ML estimates:

| Crystal | Symmetry | Method | Mass density [g/cm^3] |
|---|---|---|---|
| PS | Cccm | ML-r2SCAN meta-GGA | 2.07 |
| Ca2Ni4GeIr3 | P-4m2 | ML-r2SCAN meta-GGA | 10.3 |
| RaV2O5(SeO3) | Pnma | ML-r2SCAN meta-GGA | 4.94 |
| Ru5Br5Cl6F9 | P1 | ML-r²SCAN+rVV10 | 4.22 |
| Ca2Pd3Zn4Ge | P-4m2 | ML-r2SCAN meta-GGA | 6.59 |
| W2RuB2 | Pn-3m | ML-r2SCAN meta-GGA | 14.7 |
| Rb2BaS2 | P-3m1 | ML-HSE06 hybrid DFT | 3.45 |
| Pd3Be2P | P21/c | ML-r2SCAN meta-GGA | 8.04 |
| Nb18H | R-3m | ML-r2SCAN meta-GGA | 8.41 |
| NiSc2HfO6 | C2/m | ML-r²SCAN+U | 6.11 |
| ZrWMoO7 | P1 | ML-r²SCAN+rVV10 | 6.72 |
| GaB2P3 | Cc | ML-r2SCAN meta-GGA | 3.56 |